Estimates for ideal, clean interfaces

## ZrSi2 (001)/HfMo2 (110) interface
estimated r²SCAN+rVV10 results
separation work: 4.32 J m⁻²

## YPt2 (110)/Na3OCl (110) interface
estimated r²SCAN+rVV10 results
remark: this method failed a lab check: work of separation
separation work: 1.16 J m⁻²

## Ti (10-11)/ZrGe (001) interface
estimated r²SCAN+rVV10 results
separation work: 3.46 J m⁻²

## MgAg (110)/Cr3C2 (001) interface
estimated r²SCAN+rVV10 results
separation work: 2.78 J m⁻²

## NiAl (110)/Ba3SnO (110) interface
estimated r²SCAN+rVV10 results
separation work: 1.04 J m⁻²

## ScPd3 (111)/SrCN2 (01-12) interface
estimated r²SCAN+rVV10 results
remark: this method failed a lab check: work of separation
separation work: 1.01 J m⁻²

## Co2MnSn (110)/PbF2 (110) interface
estimated r²SCAN+rVV10 results
remark: this method failed a lab check: work of separation
separation work: 1.06 J m⁻²

## NiAl (111)/InP (111)A interface
estimated r²SCAN+rVV10 results
remark: this method failed a lab check: work of separation
separation work: 2.51 J m⁻²